# A fitted model's guesses

With ML-r2SCAN+rVV10, we obtain for Ni2Si (001) [Pnma]/AlF3 (0001) [R-3c] (remark: this method failed a lab check) an ideal work of separation of 0.82 J/m^2.
Calculations on Pt (111) [Fm-3m]/NiSb2 (110) [Pnnm] with ML-r2SCAN+rVV10 (remark: this method failed a lab check) yield an ideal work of separation of 2.80 J/m^2.
With ML-r2SCAN+rVV10, we obtain for ScAl3 (110) [Pm-3m]/ZnS (100) [F-43m] (remark: this method failed a lab check) an ideal work of separation of 1.69 J/m^2.
With ML-r2SCAN+rVV10, we obtain for Gd2BiO2 (101) [I4/mmm]/SrTiO3 (110) [Pm-3m] (remark: this method failed a lab check) an ideal work of separation of 1.34 J/m^2.
Calculations on CsF (100) [Fm-3m]/BaAgP (10-12) [P6_3/mmc] with ML-r2SCAN+rVV10 (remark: this method failed a lab check) yield an ideal work of separation of 0.52 J/m^2.
With ML-r2SCAN+rVV10, we obtain for CaF2 (111) [Fm-3m]/FeB (210) [Pnma] (remark: this method failed a lab check) an ideal work of separation of 0.65 J/m^2.
With ML-r2SCAN+rVV10, we obtain for RbLaO2 (10-14) [R-3m]/LaAlO3 (01-12) [R-3c] (remark: this method failed a lab check) an ideal work of separation of 1.21 J/m^2.
Calculations on SrZrO3 (100) [Pm-3m]/ZrSiSe (001) [P4/nmm] with ML-r2SCAN+rVV10 (remark: this method failed a lab check) yield an ideal work of separation of 0.52 J/m^2.
With ML-r2SCAN+rVV10, we obtain for CdZnTe2 (100) [P-4m2] [zincblende (110)]/LaTaO4 (100) [P2_1/c] (remark: this method failed a lab check) an ideal work of separation of 0.49 J/m^2.
With ML-r2SCAN+rVV10, we obtain for Ga (111) [Cmce]/RbAu (110) [Pm-3m] (remark: this method failed a lab check) an ideal work of separation of 1.00 J/m^2.
Calculations on Pm-3m KMgF3(100) on Pnma Ni2Si(100) with ML-r2SCAN+rVV10 (remark: this method failed a lab check) yield an ideal work of separation of 0.98 J/m^2.
Calculations on Ti5Se4 (100) [I4/m]/AlN (10-10) [P6_3mc], fit 3 with ML-r2SCAN+rVV10 (remark: this method failed a lab check) yield an ideal work of separation of 0.77 J/m^2.
With ML-r2SCAN+rVV10, we obtain for I-42m Cu2CdSiTe4(110) on R-3m PdCoO2(0001) (remark: this method failed a lab check) an ideal work of separation of 2.76 J/m^2.
Calculations on Y3Ge5 (010) [Fdd2]/IrF3 (01-12) [R-3c] with ML-r2SCAN+rVV10 (remark: this method failed a lab check) yield an ideal work of separation of 2.82 J/m^2.
Calculations on ScB2 (0001) [P6/mmm]/RbHoS2 (0001) [R-3m] with ML-r2SCAN+rVV10 (remark: this method failed a lab check) yield an ideal work of separation of 0.41 J/m^2.
With ML-r2SCAN+rVV10, we obtain for C2/m Ga2O3(100) on I4/mmm Sr2ZrO4(001) (remark: this method failed a lab check) an ideal work of separation of 1.23 J/m^2.
With ML-r2SCAN+rVV10, we obtain for BaSnF6 (01-12) [R-3]/Ba2BiSbO6 (11-20) [R-3] (remark: this method failed a lab check) an ideal work of separation of 0.84 J/m^2.
Calculations on Nb (100) [Im-3m]/Cu15Si4 (100) [I-43d] with ML-r2SCAN+rVV10 (remark: this method failed a lab check) yield an ideal work of separation of 3.83 J/m^2.
Calculations on MgF2 (100) [P4_2/mnm]/AgHgF3 (100) [Pm-3m] with ML-r2SCAN+rVV10 (remark: this method failed a lab check) yield an ideal work of separation of 0.80 J/m^2.
Calculations on SrO (100) [Fm-3m]/CsPbBr3 (010) [Pnma], fit 2 with ML-r2SCAN+rVV10 (remark: this method failed a lab check) yield an ideal work of separation of 0.62 J/m^2.
Calculations on Sn (100) [I4_1/amd]/Sr2NBr (0001) [R-3m], fit 3 with ML-r2SCAN+rVV10 (remark: this method failed a lab check) yield an ideal work of separation of 0.30 J/m^2.
Calculations on P42/nmc ZrO2(101) on Pmmn Ag3Sn(001) with ML-r2SCAN+rVV10 (remark: this method failed a lab check) yield an ideal work of separation of 0.78 J/m^2.
Calculations on BiGaO3 (100) [Pcca]/LaTe (100) [Fm-3m] with ML-r2SCAN+rVV10 (remark: this method failed a lab check) yield an ideal work of separation of 1.68 J/m^2.
Calculations on TiS2 (0001) [P-3m1]/CuGaS2 (101) [I-42d] with ML-r2SCAN+rVV10 (remark: this method failed a lab check) yield an ideal work of separation of 0.39 J/m^2.
With ML-r2SCAN+rVV10, we obtain for NbAs (001) [I4_1md]/TaB2 (10-12) [P6/mmm] (remark: this method failed a lab check) an ideal work of separation of 4.46 J/m^2.
Calculations on RbLuS2 (0001) [R-3m]/Pr (0001) [P6_3/mmc] with ML-r2SCAN+rVV10 (remark: this method failed a lab check) yield an ideal work of separation of 0.20 J/m^2.
With ML-r2SCAN+rVV10, we obtain for ZnS (110) [F-43m]/ZnGeAs2 (110) [I-42d] (remark: this method failed a lab check) an ideal work of separation of 1.32 J/m^2.
Calculations on P21/m HfSe3(10-1) on I-42d CuBSe2(110) with ML-r2SCAN+rVV10 (remark: this method failed a lab check) yield an ideal work of separation of 0.28 J/m^2.
With ML-r2SCAN+rVV10, we obtain for Cu (100) [Fm-3m]/BaSiO3 (001) [P2_12_12_1] (remark: this method failed a lab check) an ideal work of separation of 0.72 J/m^2.
With ML-r2SCAN+rVV10, we obtain for Fddd TiGe2(010) on P63/mmc Zr2N2S(0001) (remark: this method failed a lab check) an ideal work of separation of 1.16 J/m^2.
Calculations on Ti2GaN (0001) [P6_3/mmc]/Nb3Ge (100) [Pm-3n] with ML-r2SCAN+rVV10 (remark: this method failed a lab check) yield an ideal work of separation of 4.35 J/m^2.
Calculations on C2/c SrGeO3(11-1) on C2/m TaSb2(10-1) with ML-r2SCAN+rVV10 (remark: this method failed a lab check) yield an ideal work of separation of 0.59 J/m^2.